Surrogate-model predictions

estimated HSE06 run on InGaZnO4 [P2/m], As_Zn-Li_Ga pair, an ordered alloy finished: reaction energy gain for As_Zn(+1) + Li_Ga(-2) → As_Zn–Li_Ga(-1) = 0.94 eV
estimated HSE06 run on bulk 2H-MoS2, Fe_i-H_i complex finished: energy gain upon Fe_i(+1) + H_i(-1) → Fe_i–H_i(0) = 1.23 eV
surrogate HSE06 run on bulk hexagonal BN, Al on B's site next to interstitial Cl (remark: shallow levels aren't counted) finished: E(+1/-1) − E_VBM = 3.24 eV
ML-predicted HSE06 run on θ-Al2O3, F_O-C_i pair finished: binding energy (positive if they attract) (between neutral defects) = 2.89 eV
surrogate HSE06 run on C [Fd-3m], O_C-Ti_C pair finished: neutral complex dissociation energy = 3.63 eV
estimated HSE06 run on monoclinic HfO2, W-on-Hf substitution directly beside Mn at an interstitial site finished: binding energy (positive if they attract) (between neutral defects) = 0.54 eV
surrogate HSE06 run on bulk 2H-WSe2, In on the W sublattice and P at a site normally held by W side by side finished: pair binding energy at total charge -1 = 0.64 eV
ML-estimated r2SCAN run on GaN [P63mc], diffusing Mn interstitials in charge state +3, wurtzite finished: migration energy = 1.33 eV